Surrogate-model predictions

estimated r²SCAN+rVV10 run on Na2Te(111) (Fm-3m) grown on MgS(100) (Fm-3m) finished: work of separation = 0.26 J/m²
estimated r²SCAN+rVV10 run on PtTe2(0001) (P-3m1) grown on GaN(110) (F-43m) (remark: this method failed a lab check: work of separation) finished: work of separation = 0.48 J/m²
estimated r²SCAN+rVV10 run on Nb5N6(10-12) (P6_3/mcm) grown on CaSb2O6(10-11) (P-31m) (remark: this method failed a lab check: work of separation) finished: work of separation = 2.49 J/m²
estimated r²SCAN+rVV10 run on Pm-3m LaMg(110) on P6/mmm YGa2(10-11) finished: work of separation = 1.96 J/m²
estimated r²SCAN+rVV10 run on P2/c NiWO4(120) on F-43m ZnSe(110) finished: work of separation = 0.43 J/m²
estimated r²SCAN+rVV10 run on VIr3(111) (Pm-3m) grown on Ta2O5(110) (C2/c) (remark: this method failed a lab check: work of separation) finished: work of separation = 1.51 J/m²
estimated r²SCAN+rVV10 run on film of CuAu(101) on β-YF3-type YF3(010) (remark: this method failed a lab check: a work of adhesion's change between two substrates) finished: work of separation = 0.38 J/m²
estimated r²SCAN+rVV10 run on Cmcm CrB(021) on I4/mcm TiSb2(110) finished: work of separation = 3.6 J/m²
estimated r²SCAN+rVV10 run on film of Os(0001) on TiSi2(010) (C49 type) (remark: this method has passed no lab check, and failed one on pairs that react) finished: work of separation = 4.54 J/m²
estimated r²SCAN+rVV10 run on Ti3SiC2(0001) (P6_3/mmc) grown on LaPt2(110) (Fd-3m) finished: work of separation = 3.91 J/m²
estimated r²SCAN+rVV10 run on YPt2(110) (Fd-3m) grown on LaZn(100) (Pm-3m) finished: work of separation = 3.31 J/m²
estimated r²SCAN+rVV10 run on film of Hf(0001) on monoclinic tungsten trioxide-type WO3(001) (remark: this method failed a lab check: a work of adhesion's change between two substrates) finished: work of separation = 3.23 J/m²